Sr3MgRuIrO9 in I-4 / ML-HSE06 / estimated band gap: 1.25 eV